Mg2Cd5Sn3As11P3 (P-1, No. 2), antisite Sn on the Cd sublattice (Sn_Cd) / an ML model of the study of a defect (r2SCAN, against HSE06's band edges, with one trapped carrier's self-interaction removed) (remark: further charges may be stable) / defect's formation energy in mid-gap, under the growth that favours it 0.55 eV
In6MoO12 (P21), interstitial In, in the growth that favours it most / ML-r2SCAN with HSE06 band edges (remark: further charges may be stable) / formation energy with Fermi level in mid gap -0.03 eV
ordered Sr0.75Ca0.25O (Pm-3m, No. 221), Se in an interstitial position (Se_i) / an ML model of the study of a defect (r2SCAN, against HSE06's band edges) (remark: further charges may be stable) / defect's formation energy in mid-gap, under the growth that favours it 4.56 eV
CaMg2As2 (P-3m1, No. 164), vacancy on the Ca sublattice (V_Ca), growth conditions most conducive to defect formation / ML-r2SCAN+rVV10 with HSE06 band edges (remark: further charges may be stable) / formation energy with Fermi level in mid gap 0.84 eV
ScTeS (P-1, No. 2), H in an interstitial position (H_i), growth conditions most conducive to defect formation / ML-r2SCAN with HSE06 band edges (remark: further charges may be stable) / formation energy with Fermi level in mid gap 1.34 eV
LaInTeO6 (P312, No. 149), Nb-for-La substitution (Nb_La), growth conditions most conducive to defect formation / ML-r2SCAN with HSE06 band edges (remark: further charges may be stable) / formation energy with Fermi level in mid gap 2.68 eV
germanium phosphide (C2/m, No. 12), C-for-P substitution (C_P), growth conditions most conducive to defect formation / ML-r2SCAN+rVV10 with HSE06 band edges (remark: further charges may be stable) / formation energy with Fermi level in mid gap 2.20 eV
zinc silicon arsenide (I-42d, No. 122), C-for-As substitution (C_As), growth conditions most conducive to defect formation / ML-r2SCAN with HSE06 band edges (remark: further charges may be stable) / formation energy with Fermi level in mid gap 1.60 eV
SrHf8O14 (Pbam, No. 55), O interstitial (O_i) / an ML model of the study of a defect (r2SCAN, against HSE06's band edges) (remark: further charges may be stable) / defect's formation energy in mid-gap, under the growth that favours it 0.70 eV
ordered In0.75Al0.25P (P-43m, No. 215), Mg in an interstitial position (Mg_i) / an ML model of the study of a defect (r2SCAN, against HSE06's band edges) (remark: further charges may be stable) / defect's formation energy in mid-gap, under the growth that favours it 1.53 eV
Mg6Se5O (C2/m, No. 12), As-for-Se substitution (As_Se), growth conditions most conducive to defect formation / ML-r2SCAN with HSE06 band edges (remark: further charges may be stable) / formation energy with Fermi level in mid gap 0.73 eV
Sr2SiO4 (I4/mmm), interstitial Cu / an ML model of the study of a defect (r2SCAN, against HSE06's band edges) (remark: further charges may be stable) / defect's formation energy in mid-gap, under the growth that favours it 4.65 eV
ordered InSb0.125P0.875 (F-43m, No. 216), Sb interstitial (Sb_i), growth conditions most conducive to defect formation / ML-r2SCAN with HSE06 band edges (remark: further charges may be stable) / formation energy with Fermi level in mid gap 3.25 eV
Cu2BeSiSe4 (I-42m), Ni on Be's site, in the growth that favours it most / ML-r2SCAN with HSE06 band edges (remark: further charges may be stable) / formation energy with Fermi level in mid gap 0.36 eV
germanium disulfide (P21/m, No. 11), Cl-for-S substitution (Cl_S), growth conditions most conducive to defect formation / ML-r2SCAN+rVV10 with HSE06 band edges (remark: further charges may be stable) / formation energy with Fermi level in mid gap 0.78 eV
WSi2N4 (P63/mmc), B on N's site / an ML model of the study of a defect (r2SCAN+rVV10, against HSE06's band edges) (remark: further charges may be stable) / defect's formation energy in mid-gap, under the growth that favours it 3.96 eV
BaCa5O6 (C2/m, No. 12), As-for-O substitution (As_O), growth conditions most conducive to defect formation / ML-r2SCAN with HSE06 band edges (remark: further charges may be stable) / formation energy with Fermi level in mid gap 3.57 eV
ordered Mg0.25Cd0.75Se (P-43m, No. 215), Se interstitial (Se_i), growth conditions most conducive to defect formation / ML-r2SCAN+rVV10 with HSE06 band edges (remark: further charges may be stable) / formation energy with Fermi level in mid gap 1.54 eV
CuGePS (R3m), F on S's site, in the growth that favours it most / ML-r2SCAN with HSE06 band edges (remark: further charges may be stable) / formation energy with Fermi level in mid gap 1.17 eV
YZnPO (R-3m, No. 166), H in an interstitial position (H_i), growth conditions most conducive to defect formation / ML-r2SCAN with HSE06 band edges (remark: further charges may be stable) / formation energy with Fermi level in mid gap 0.79 eV
GaSi3C3N (P3m1, No. 156), B-for-C substitution (B_C) / an ML model of the study of a defect (r2SCAN, against HSE06's band edges, with one trapped carrier's self-interaction removed) (remark: further charges may be stable) / defect's formation energy in mid-gap, under the growth that favours it 1.34 eV
Cd2ZnSe3 (Imm2, No. 44), F-for-Se substitution (F_Se), growth conditions most conducive to defect formation / ML-r2SCAN+rVV10 with HSE06 band edges (remark: further charges may be stable) / formation energy with Fermi level in mid gap 0.81 eV
beta-NaFeO2-type magnesium tin nitride, H in an interstitial position (H_i), growth conditions most conducive to defect formation / ML-r2SCAN with HSE06 band edges (remark: further charges may be stable) / formation energy with Fermi level in mid gap 0.44 eV
Mg2P2Se6 (R-3, No. 148), Si-for-P substitution (Si_P) / an ML model of the study of a defect (r2SCAN+rVV10, against HSE06's band edges) (remark: further charges may be stable) / defect's formation energy in mid-gap, under the growth that favours it 0.05 eV